Estimated by a model fitted to DFT

Calculations on cubic copper (111) on top of cubic cesium bromide (110) with estimated r²SCAN+rVV10 (remark: this method failed a lab check: work of separation) yield a W_sep of 0.38 J m-2. With estimated r²SCAN+rVV10, we obtain for rhombohedral bismuth (0001) on top of rhombohedral boron suboxide (0001) (remark: this method failed a lab check: work of separation) a W_sep of 1.69 J m-2. Calculations on cubic gallium arsenide (100) on top of cubic silicon (110) with estimated r²SCAN+rVV10 yield a W_sep of 2.37 J m-2. Calculations on trigonal boron oxide (011̄1) on top of cubic strontium zirconate (110) with estimated r²SCAN+rVV10 yield a W_sep of 1.19 J m-2. With estimated r²SCAN+rVV10, we obtain for cubic zinc sulfide (110) on top of rhombohedral bismuth ferrite (112̄0) a W_sep of 1.23 J m-2. With estimated r²SCAN+rVV10, we obtain for CuAu (101) on δ-MoN-structured molybdenum mononitride (0001) (remark: this method has passed no lab check, and failed one on pairs that react) a W_sep of 2.14 J m-2. Calculations on cubic NdHg (110) on top of cubic sodium hydride (100) with estimated r²SCAN+rVV10 (remark: this method failed a lab check: work of separation) yield a W_sep of 0.61 J m-2. Calculations on cubic SmRh (110) on top of hexagonal Pt₂Ge (101̄1) with estimated r²SCAN+rVV10 yield a W_sep of 3.13 J m-2. With estimated r²SCAN+rVV10, we obtain for cubic Co₂MnSi (111) on top of trigonal MgAl₂C₂ (0001) (remark: this method failed a lab check: work of separation) a W_sep of 2.68 J m-2. Calculations on Fe(110) on TaN-ended Ta2N(−12−11) (ε-Fe2N structure) with estimated r²SCAN+rVV10 (remark: this method has passed no lab check, and failed one on pairs that react) yield a W_sep of 4.18 J m-2. Calculations on P-4m2 AlGaAs2(112) [zincblende (110)] on F-43m TiCoSb(110) with estimated r²SCAN+rVV10 yield a W_sep of 2.39 J m-2. With estimated r²SCAN+rVV10, we obtain for rhenium (0001) on rutile-structured ruthenium dioxide (101) (remark: this method has passed no lab check, and failed one on pairs that react) a W_sep of 3.48 J m-2.